amorphous ZrO2 with a crystalline NbHf metal gate was studied in ML-r²SCAN (remark: a learned potential made the glass), where its work of separation W_sep without relaxation equals 4.10 J/m2.

amorphous HfSiO4 with a crystalline HfNbC2 metal gate, with 4.5 O/nm² at the interface was studied in ML-r²SCAN (remark: a learned potential made the glass), where its work of separation W_sep without relaxation equals 2.16 J/m2.

Within ML-r²SCAN, amorphous Al2O3 with a largely disordered HfBe metal gate (remark: a learned potential made the glass) is found to have a work of separation W_sep without relaxation of 4.11 J/m2.

Within ML-r²SCAN, amorphous Al2O3 with a CaTc metal gate (remark: a learned potential made the glass) is found to have a work of separation W_sep without relaxation of 2.38 J/m2.

Within ML-r²SCAN, amorphous ZrO2 with a crystalline RuV metal gate (remark: a learned potential made the glass) is found to have a work of separation W_sep without relaxation of 3.32 J/m2.

crystalline WZr on amorphous ZrO2 was studied in ML-r²SCAN (remark: a learned potential made the glass), where its work of separation W_sep without relaxation equals 4.07 J/m2.

Hf3Rh on amorphous ZrO2 was studied in ML-r²SCAN (remark: a learned potential made the glass), where its work of separation W_sep without relaxation equals 4.22 J/m2.

amorphous ZrO2 with a Pt3W metal gate was studied in ML-r²SCAN (remark: a learned potential made the glass), where its work of separation W_sep without relaxation equals 1.92 J/m2.

amorphous Al2O3 with a largely disordered Cd metal gate, with 7 O/nm² at the interface was studied in ML-r²SCAN (remark: a learned potential made the glass), where its work of separation W_sep without relaxation equals 2.98 J/m2.

Within ML-r²SCAN, amorphous ZrO2 with a crystalline HfNbC2 metal gate, with 2 O/nm² at the interface (remark: a learned potential made the glass) is found to have a work of separation W_sep without relaxation of 4.02 J/m2.

MgTa on amorphous SiO2 was studied in ML-r²SCAN (remark: a learned potential made the glass), where its work of separation W_sep without relaxation equals 1.28 J/m2.

ZnSi on amorphous ZrO2 with 7 O/nm² between them was studied in ML-r²SCAN (remark: a learned potential made the glass), where its work of separation W_sep without relaxation equals 3.28 J/m2.

Within ML-r²SCAN, amorphous ZrO2 with an Ir3Mg metal gate (remark: a learned potential made the glass) is found to have a work of separation W_sep without relaxation of 2.82 J/m2.

amorphous HfO2 with a crystalline RuC metal gate was studied in ML-r²SCAN (remark: a learned potential made the glass), where its work of separation W_sep without relaxation equals 1.81 J/m2.

Within ML-r²SCAN, amorphous Al2O3 with a largely disordered BaW metal gate (remark: a learned potential made the glass) is found to have a work of separation W_sep without relaxation of 2.63 J/m2.

Within ML-r²SCAN, Zn3Os on amorphous ZrO2 (remark: a learned potential made the glass) is found to have a work of separation W_sep without relaxation of 1.14 J/m2.

Within ML-r²SCAN, amorphous HfSiO4 with a largely disordered AlCa metal gate, with 7 O/nm² at the interface (remark: a learned potential made the glass) is found to have a work of separation W_sep without relaxation of 2.28 J/m2.

amorphous Al2O3 with a largely disordered Ti3Os metal gate was studied in ML-r²SCAN (remark: a learned potential made the glass), where its work of separation W_sep without relaxation equals 4.18 J/m2.

Sb3Zn on amorphous HfO2 was studied in ML-r²SCAN (remark: a learned potential made the glass), where its work of separation W_sep without relaxation equals 0.50 J/m2.

Within ML-r²SCAN, amorphous Al2O3 with a Ta3Ti metal gate, with 2 O/nm² at the interface (remark: a learned potential made the glass) is found to have a work of separation W_sep without relaxation of 2.97 J/m2.

Within ML-r²SCAN, amorphous ZrO2 with a Zr3Nb metal gate (remark: a learned potential made the glass) is found to have a work of separation W_sep without relaxation of 4.14 J/m2.

amorphous HfSiO4 with a Ti3Ta metal gate was studied in ML-r²SCAN (remark: a learned potential made the glass), where its work of separation W_sep without relaxation equals 3.16 J/m2.

amorphous Al2O3 with an Al3Ir metal gate was studied in ML-r²SCAN (remark: a learned potential made the glass), where its work of separation W_sep without relaxation equals 1.78 J/m2.

CaGa on amorphous SiO2 was studied in ML-r²SCAN (remark: a learned potential made the glass), where its work of separation W_sep without relaxation equals 2.18 J/m2.